Estimates, from a fitted model

For each compound: ML-estimated formation enthalpy [eV/atom]; ML-estimated volume per atom [Å³]; ML-estimated bulk modulus [GPa]; ML-estimated thermal conductivity κ [W/(m K)]; ML-estimated Youngs modulus [GPa]
AsF9Zr, -2.94, 14.81, 16.6, 1.5, 29
Ni5Tl2, 0.07, 13.78, 134, 12, 120
RbReS4, -0.68, 27.1, 14.9, 1.6, 19
Cu3RbSe2, -0.54, 21.0, 38.1, 0.65, 41
La2MoO9Zr2, -3.41, 13.30, 135, 2.1, 160
Co2.1Al0.9O4, -2.02, 9.48, 221, 9, 220
GdSe4V, -1.22, 24.2, 49.5, 1.6, 51
BC0.1N0.9, -1.22, 8.19, 191, 100, 410
Br6Dy2I2Pt, -1.51, 34.0, 13.9, 0.65, 19
NbAl1.5Cu0.5, -0.46, 15.31, 158, 31, 260
MoS3, -0.64, 19.76, 35.5, 7.9, 57
ClMg, -1.62, 20.7, 33.6, 28, 48
PrZn13, -0.21, 16.00, 84, 34, 140
Y2Ir2Pb3O10, -1.89, 13.97, 120, 2.2, 130
Cu8S6Sn, -0.31, 16.79, 72, 1.0, 67
Re0.52W0.48O3, -1.83, 13.53, 162, 24, 250